- Ag2Sn2Sb7Se2S8 (I4/m): ML-r2SCAN+rVV10 reflectance (633 nm) 46.6 %
- Cd0.9375Mg0.0625S0.1875Se0.6875Te0.125/In0.25Al0.75As0.625P0.375 heterojunction on a (001) InP substrate: ML-HSE06 + spin-orbit coupling predicted second layer's gap 1.77 eV
- film of Pm-3m BaNbO3 (100) on P-6m2 WC (10-10): ML-r2SCAN+rVV10 contact potential -3.16 eV
- Na2MgSi (P63/mmc): ML-DFT-r2SCAN distance to the next conduction band 0.75 eV